Values estimated by a neural network for real and hypothetical materials

[ML-QSGW] orthorhombic CdHg2Te2Se in Imm2: predicted bandgap = 0.60 eV
[ML-DD-RSH-CAM with spin-orbit coupling] Bi4Ti2SnO12 in R-3: predicted bandgap = 4.16 eV
[ML-HSE06] trigonal Cu3Ac in P-3: predicted bandgap = 0.00 eV
[ML-HSE06] monoclinic SbNH3F6 in C2/c: predicted bandgap = 7.53 eV
[ML-HSE06] Sc2Sb in P4/nmm: predicted bandgap = 0.00 eV
[ML-HSE06] orthorhombic Sr2CeO4 (distrontium cerium oxide) in Pbam: predicted bandgap = 4.22 eV
[ML-HSE06] Cd2As2Te in P2221: predicted bandgap = 1.22 eV
[ML-HSE06] rhombohedral CeZnN2 in R-3m: predicted bandgap = 2.36 eV